Estimates, from a fitted model

For each compound: ML-estimated bandgap [eV]; ML-estimated Young's modulus [gigapascals]
Li3YH8O7 6.20 53
Ga1.11Sb0.89Te0.3 0.71 75
ScWN3 1.74 172
Ba1.6Sr0.4ZnS3 3.12 68
GeS1.6Se0.4 2.99 29.8
Ba2MnSO6 4.21 103
KZnGaF6 7.96 71
LiBi3(FO2)2 3.34 75
LiIn2AgO4 (I-42d, tetragonal) 2.50 98
Ga2.85In0.15SiAg3Se8 2.17 48.0
TaCu0.5S0.24O2.76 2.06 163
RbV2I3O13 2.25 51
Cd1.98Ca0.02BiVO6 2.73 83
SrV2Se0.9S0.1O8 2.49 69
Mg2Ge0.72Si0.28 0.71 106
Eu1.94Sr0.06ZnGe2S6O 2.41 61
Sn0.92Zn0.08P 0.93 89
Cu2CdGeS3.3Se0.7 1.88 72
KTlC4Y4 (I4_1/a, tetragonal) 1.00 101
Ag3TlO2 1.54 28.7
In0.927Te0.6S0.4 0.72 42.4
GdCd4B2.7Cr0.3O10 (Cm, monoclinic) 3.42 103
Rb3DyTa2O8 4.82 82
K2NbAs2S6 1.80 30.2
Na2Ir0.96Ru0.04O3 0.42 97
Mn2YbP2 (P-3m1, trigonal) 0.47 117
CsZn4In5S12 2.79 56
Rb2CuSbBr6 1.80 21.8
SrBe2P2 1.65 129
Na6SrSe4 2.72 41.4
Ru0.5Pt0.5O2 0.63 236
LiCdScO3 4.43 152